Predictions of a model fitted to DFT for possibly hypothetical materials (not calculations)

With ML-HSE06+D3, we obtain for ordered CdTe0.5Se0.5 (R3m) an ε(0) of 9.8.

Calculations on the In(101)/V2AlC(0001) interface with ML-r2SCAN+rVV10 (remark: this method failed a lab check) yield a work of separation of 3.15 J/m².

Calculations on the PbTe(100)/MoP(0001) interface with ML-r2SCAN+rVV10 (remark: this method failed a lab check) yield a work of separation of 2.55 J/m².

With ML-r2SCAN+rVV10, we obtain for the Ag(100)/Y2BiO2(001) interface (remark: this method failed a lab check) a work of separation of 2.19 J/m².

Calculations on the Cu2GeTe3(010)/Ti2C(110) interface with ML-r2SCAN+rVV10 (remark: this method failed a lab check) yield a work of separation of 2.84 J/m².

With ML-r2SCAN with HSE06 band edges, we obtain for Ho_In in BaHo2In2O7 (C2/c) (remark: further charges may be stable; 4f levels left out) a donor level (+/0) above E_v of 0.52 eV.

With ML-r2SCAN meta-GGA, we obtain for BaAc2H8 (Immm) a hole effective mass m_h* of 0.66 m_0.

Calculations on SrMg (201) (Pnma) with ML-r2SCAN meta-GGA yield a specific surface energy of 0.52 J/m².

Calculations on amorphous Fe64Hf36 oxide with ML-r2SCAN+rVV10 (remark: a learned potential made the glass) yield an E-modulus of 117 GPa.

Calculations on the junction between InP0.375As0.625 and In0.4375Al0.3125Ga0.25As0.0625Sb0.9375 grown on In0.3125Al0.6875Sb(001) with ML-HSE06+SOC (remark: this method failed a lab check) yield a conduction band offset of In0.4375Al0.3125Ga0.25As0.0625Sb0.9375 with respect to InAs0.625P0.375 of 0.82 eV.

Calculations on MgCuRh4Zn2 (P4/mmm) with ML-HSE06 hybrid DFT yield a predicted energy gap of 0.00 eV.

With ML-r2SCAN+U, we obtain for Na4LiCo3O8 (C2/m) a hole effective mass m_h* of 4.0 m_0.

With ML-r2SCAN+rVV10, we obtain for NbPOxNy glass (Nb:P = 92:8, O:N = 83:17) (remark: a learned potential made the glass) a density (d) of 4.41 g/cm^3.

With ML-r2SCAN meta-GGA, we obtain for the RuO2/GaSb(001) metal-semiconductor junction an areal energy density of the interface of -2.09 J/m².

Calculations on SrLa2Al3BO10 (P21/m) with ML-HSE06 hybrid DFT yield a high-frequency dielectric constant of 3.44.

Calculations on Na4Sb4O8N4H4·2H2O (C2/c) with ML-r2SCAN meta-GGA yield an E_form of -1.11 eV atom⁻¹.

With ML-r2SCAN meta-GGA, we obtain for Ba2Sn6IrRh5 (R3) a predicted energy gap of 0.00 eV.

With ML-r2SCAN meta-GGA, we obtain for Co2SbO6 (20-21) (P-31m) an electron work function of 6.52 eV.

Calculations on a TiAl3(101) contact on BaSnO3(110), lattice match 2 with ML-r2SCAN+rVV10 with HSE06 band edges (remark: this method failed a lab check) yield an n-type SBH of -0.67 eV.

With ML-r2SCAN+U+rVV10, we obtain for CdMn3Cl8 (R-3m) a hole effective mass m_h* of 3.7 m_0.

With ML-r2SCAN+rVV10, we obtain for C16H10F4I2N6O2 (P-1) a CBM effective mass of 5.7 m_0.

With ML-r2SCAN meta-GGA, we obtain for YPaTa2O9 (P21/m) (temperature: 300) a lattice contribution to the thermal conductivity at 300 K (directional average, single isotope per element, r2SCAN + BTE) of 5.0 W/m·K.

With ML-r2SCAN meta-GGA, we obtain for the FeB4/4H-SiC(0001) metal-semiconductor junction an areal energy density of the interface of 1.87 J/m².

Calculations on CuAgSb2Au7 (P4/mmm) with ML-r2SCAN meta-GGA yield a predicted energy gap of 0.00 eV.

With ML-r2SCAN+rVV10, we obtain for Li2SrI4 (101) (C2/m) an ionization energy of 6.56 eV.

With ML-r2SCAN+rVV10, we obtain for Fd-3m Si(100) on Pnma SrPtO3(010) (remark: this method failed a lab check) a work of separation of 4.46 J/m².

Calculations on BaGa2B2O7 (Cmcm) with ML-r2SCAN meta-GGA yield an E_form of -2.56 eV atom⁻¹.

Calculations on Na2VS3 (C2/m) with ML-r2SCAN meta-GGA yield a predicted energy gap of 0.48 eV.

With ML-HSE06+SOC, we obtain for the junction between Ge0.1875Si0.8125 and Ge0.625Si0.375 grown on Si0.90625Ge0.09375(001) (remark: this method failed a lab check) a valence band offset of Si0.8125Ge0.1875 with respect to Si0.375Ge0.625 of -0.46 eV.

With ML-r2SCAN+rVV10, we obtain for FrMgScS3 (Cmcm) an E_form of -1.87 eV atom⁻¹.

With ML-r2SCAN meta-GGA, we obtain for BaCoN (P4/mmm) an E_form of -0.51 eV atom⁻¹.

Calculations on Mg3Cr9Ga2Ni6Rh36 (001) (I-4m2) with ML-r2SCAN meta-GGA yield a specific surface energy of 2.17 J/m².